Machine-learning estimates for real and hypothetical materials (not first-principles results)

Calculations on CuGaSe2(110) with a BeSiN2(100) overlayer with ML-r2SCAN+rVV10 (remark: this method failed a lab check) yield a work of separation of 1.16 J/m².
With ML-r²SCAN, we obtain for Sr9C28O6 in P312 a bulk modulus of 116 GPa.
With ML-r²SCAN, we obtain for Zr5Co2Sn2 in Cmce a shear modulus of 39.5 GPa.
With ML-r²SCAN, we obtain for the CaCu2Mo2O6Cl2(101) surface in P2_1 (from the bulk band edges) an ionization energy of 5.44 eV.